Dy₂MgS₄ (space group I4̄2d), fluorine substituting for sulfur | ML-HSE06 hybrid DFT (remark: further charges may be stable; 4f levels left out) | (1+/0) level relative to the valence band maximum 3.01 eV
EuCl₃·6H₂O (space group P2/c) | ML-r2SCAN+rVV10 | effective hole mass 9.7 m₀
amorphous Se₀.₈₄S₀.₁Ge₀.₀₆ | ML-r2SCAN with HSE06's shift (remark: a learned potential made the glass; this method failed a lab check) | estimated optical band gap Eg from the Tauc plot 1.57 eV
LiSbS2 (space group C2/c), (31-2) surface, from the bulk band edges | ML-r2SCAN meta-GGA | E_vac − E_VBM 4.66 eV
Hf₆RuGa₂ (101̄0) surface (space group P6̄2m) | ML-r2SCAN meta-GGA | E_surf 1.89 J m⁻²
Sc3PtBi2 (space group Pnma), neutral Sc vacancy, Sc-rich | ML-r2SCAN meta-GGA | energy of formation 1.59 eV
HfZrZn₃ (space group Cmcm) | ML-r2SCAN meta-GGA | estimated band gap Eg 0.00 eV
Lu₁₇Al₆MoO₃₆ (space group P1) | ML-r2SCAN meta-GGA | electronic contribution to the dielectric constant 3.95
CaPtCu₂ (space group P4/mmm) | ML-r2SCAN meta-GGA | estimated band gap Eg 0.00 eV
bcc Mo, dilute Cu solute | ML-r2SCAN meta-GGA | dissolution energy from the elemental solute 1.12 eV
K2MgGeTeS3 (space group Cm) | ML-r2SCAN meta-GGA | average LTC at 300 K excluding isotope scattering, from r2SCAN Boltzmann transport calculations 1.09 W/(m K)
amorphous SiO₂/HfO₂ stack with an oxide layer whose cations are 75% dysprosium and 25% samarium | ML-r2SCAN meta-GGA (remark: a learned potential made the glass; this method failed a lab check; the HfO2 is largely crystalline) | ΔVT -0.415 V
CaSiRhO₆ (space group P3̄1c) | ML-HSE06 hybrid DFT | electronic contribution to the dielectric constant 6.99
SiSe2 (space group P21/c), Sb on Si's site | an ML model of the study of a defect (r2SCAN+rVV10, against HSE06's band edges, with one trapped carrier's self-interaction removed) (remark: further charges may be stable) | defect formation energy (DFE) with EF at the center of the band gap, under defect-favoring growth conditions 1.08 eV
SrCaTe2 (space group R-3m), Te migration by the interstitial mechanism, path: the easiest | ML-HSE06 on a learned potential's paths | migration barrier Em 0.18 eV
Y₃Zr₃FeBi₂ (space group P6̄2m) | ML-r2SCAN meta-GGA | estimated band gap Eg 0.00 eV
Mg₃Be₂SiON₄ (space group C2/c), neutral nitrogen vacancy defect, N-rich regime | ML-r2SCAN meta-GGA | energy of formation 5.48 eV
Rb2VBr4 (space group Pnma) | ML-r2SCAN+rVV10 | effective hole mass 23.2 m₀
CsRb₃Br₄ (space group Cmmm) | ML-r2SCAN+rVV10 | effective hole mass 3.01 m₀
amorphous La₀.₄₂Al₀.₂₇Ge₀.₂₃Sr₀.₀₈O₁.₅₇ | ML-HSE06 hybrid DFT (remark: a learned potential made the glass) | estimated Eg (with band tails) 5.12 eV
MnNi5Zn6 (space group Immm) | ML-r2SCAN meta-GGA | plasma frequency 4.85 eV
La₅Si₃ deposited on F-terminated diamond(110) | ML-r2SCAN meta-GGA | specific interfacial energy -4.94 J m⁻²
TiN(100)/monolayer PtSe₂ contact | ML-r2SCAN+rVV10 with HSE06 band edges (remark: this method failed a lab check) | n-type Schottky barrier height 0.49 eV
GdAu₂Sn₂ (1 1 1) surface (space group P4/nmm) | ML-r2SCAN meta-GGA | work function Φ 4.19 eV
amorphous Y₀.₅Ta₀.₃Al₀.₂O₁.₈ | ML-r2SCAN+rVV10 (remark: a learned potential made the glass) | formation energy -3.51 eV per atom
Mg₂Zr₂Zn₃Ga₃Pd₃ (space group Cccm) | ML-r2SCAN meta-GGA | estimated band gap Eg 0.00 eV
Sc₄Nb₄(TeO₄)(PO₄)₈(SeO₄)₃ (space group P1) | ML-r2SCANh | estimated band gap Eg 3.90 eV
a-ZrO₂ with a Sc₃Ir overlayer | ML-r2SCAN meta-GGA (remark: a learned potential made the glass) | work of separation W_sep without relaxation 4.16 J m⁻²
Ti2VC2 (space group C2/m), (010) surface | ML-DFT (PBEsol) | E_surf 2.10 J m⁻²
Ca₄HfO₆ (112̄0) surface (space group R3̄c) | ML-r2SCAN meta-GGA | E_vac − E_VBM 4.69 eV
tetragonal MnO₂(110) on top of tetragonal Ga₂AsP(100) [zincblende (110)] | ML-r2SCAN+rVV10 with HSE06 band edges | Ev(MnO₂) - Ev(Ga₂AsP) -1.14 eV
hexagonal Mg(0001) grown on γ-Sr₂GeSe₄(010) | ML-r2SCAN+rVV10 (remark: this method failed a lab check) | work of separation per unit area 0.58 J m⁻²